# Output of a DFT surrogate for materials that may not exist (not first-principles results)

Crystal & Method & Remark & Electron barrier [eV] \\
\hline
ZrAl$_{3}$–N-terminated diamond(100) interface & ML-r2SCAN with HSE06 band edges & this method failed a lab check & 3.1 \\
TaNi$_{2}$–Ga$_{2}$AsSb(110) interface & ML-r2SCAN with HSE06 band edges & this method failed a lab check & 0.1 \\
PdSi–BP(110) interface & ML-r2SCAN with HSE06 band edges & this method failed a lab check & 1.4 \\
HfGe–AlGaN$_{2}$(0001) interface & ML-r2SCAN with HSE06 band edges & this method failed a lab check & 1.6 \\
Ni$_{4}$B$_{3}$–InP(110) interface & ML-r2SCAN with HSE06 band edges & this method failed a lab check & 0.2 \\
Hf2Si on GaN(0001) & ML-r2SCAN with HSE06 band edges & this method failed a lab check & 0.5 \\
YPd$_{3}$–CdZnTe$_{2}$(110) interface & ML-r2SCAN with HSE06 band edges & this method failed a lab check & 0.5 \\
Ni2In on Ge(001) & ML-r2SCAN with HSE06 band edges & this method failed a lab check & 0.6 \\
Ni$_{4}$B$_{3}$–c-BN(001) interface & ML-r2SCAN with HSE06 band edges & this method failed a lab check & 3.1 \\
TaRh$_{3}$–GaP(100) interface & ML-r2SCAN with HSE06 band edges & this method failed a lab check & 1.1 \\
TiRe on GaN(000-1) & ML-r2SCAN with HSE06 band edges & this method failed a lab check & 0.9 \\
CaAg–Si(110) interface & ML-r2SCAN with HSE06 band edges & this method failed a lab check & 0.5 \\